Values estimated by a neural network for real and hypothetical materials:

H_i in LiAg2SbS4 (I-42m) was studied in ML-HSE (remark: further charges may be stable), where its transition level above valence band (+1/0) equals 1.20 eV.
Within ML-r2SCAN+rVV10, C10H10Cl2HgSb6O2 (P-1) is found to have a hole mass of 2.11 m_e.
amorphous Sb87Fe13 oxynitride with 47% N was studied in ML-r2SCAN+rVV10 (remark: a learned potential made the glass), where its Young's modulus equals 59 GPa.
Lu4Al4O11(010) surface (Pm) (from the bulk band edges) was studied in ML-HSE, where its ionization energy equals 3.60 eV.